Estimates, from a fitted model

Columns: ML-estimated band gap [eV]; ML-estimated fusion temperature [kelvins]; ML-estimated high-frequency permittivity
BiSbLuSe4Cl, 1.0, 1100, 11
NiC2N2O2, 3.4, 870, 3.3
ZnFeW3O8, 1.2, 1600, 5.8
Ba4InAgTe6, 1.6, 1400, 7.2
Li0.7Ag0.3GaSe2, 2.5, 1100, 5.7
ZnSc2S0.9Se3.1, 1.5, 1600, 6.7
La0.5Y0.5H3, 2.3, 1300, 7.8
RbAs0.06P0.94S3, 2.7, 740, 4.0
Rb2Zn2TeO6, 3.7, 1300, 3.0
Tl3AsS2.25O0.75 (space group R3m), 1.8, 610, 7.9
TlO, 1.4, 970, 7.2
Ba3Sn0.8Bi2.2Se8, 0.77, 1300, 10
NaAs(PS3)2, 2.5, 670, 5.2
KGa0.1Fe0.9SiO4, 2.8, 1400, 2.8
Ca0.8Ba1.2As2O5, 3.7, 1200, 3.4
Na3Pr3TiP6S21, 2.1, 1100, 5.4
SrP2WO7, 2.5, 1400, 2.9
Ge0.8Hf0.2O2, 5.0, 1600, 3.9
Ba2GdTbSe5 (space group Cmc21), 2.1, 1800, 6.1
Lu0.3Nd0.7PtSb, 0.16, 1900, 17
WSe1.15Te0.85, 1.2, 1500, 13
Eu2NiGe2S6O, 1.9, 1300, 5.6
Mn0.3Cu0.7Al2O4, 2.6, 1800, 3.6
CoBS, 0.8, 1400, 16
SbAsRh0.92Ir0.08, 0.8, 1500, 26
HgB2O3F2, 4.4, 830, 2.8
Cs3Cr0.6La1.4Cl9, 3.7, 1100, 2.8
CsYbZnS2.85Te0.15, 2.5, 1500, 4.5
P1.88N0.12O5, 5.0, 780, 2.5
Cd0.99Zn0.01Ga2Se4, 2.4, 1300, 6.5
Cu0.2Ga1.8Te2.7, 1.1, 1000, 9
KFeCr2O8, 1.5, 1000, 4.3